Machine-learning estimates, not calculations

We ran ML-HSE06 on a defect pair of Zr substituting for Hf and Si substituting for O in monoclinic HfO2 and found that its pair binding energy (> 0 is attractive) for neutral defects is 0.16 eV. We ran ML-predicted HSE06 on Ga on Si's site next to interstitial N in 4H-SiC [P63mc] and found that its pair binding energy (> 0 is attractive) for neutral defects is 1.59 eV. When Y on Ga's site next to interstitial N in wurtzite GaN [P63mc] is calculated with surrogate HSE06, the pair binding energy (> 0 is attractive) for Y(Ga)[0] + N(i)[+1] ⇌ (Y(Ga)-N(i))[+1] is 0.03 eV. We ran surrogate HSE06 on As on O's site next to W on Al's site in θ-Al2O3 [C2/m] and found that its pair binding energy (> 0 is attractive) for n-type limit, EF = Ec is 0.4 eV. We ran estimated HSE06 on a defect pair of a missing Al atom and C substituting for Al in wurtzite AlN and found that its pair binding energy (> 0 is attractive) for C(Al)[+1] + v(Al)[-1] ⇌ (C(Al)-v(Al))[0] is 2.06 eV.